These calculated values have been blurred a little, so none is exact

1. HfZrO4 (space group Pc), Al on Hf's site next to W on Hf's site, an ordered alloy: approximate hybrid DFT (HSE06) ε(+/0) − Ev 3.37 eV
2. wurtzite GaN, Mg-on-Ga substitution next to a C-on-N substitution: approximate hybrid DFT (HSE06) ε(4+/2+) − Ev 0.41 eV
3. HfO2 (hafnium oxide) (space group Pca21), Y-on-Hf substitution: approximate hybrid DFT (HSE06) ε(0/-) − Ev 0.83 eV
4. theta-Al2O3 (space group C2/m), Ga-on-Al substitution next to a F-on-O substitution: approximate hybrid DFT (HSE06) ε(+/-) − Ev 4.72 eV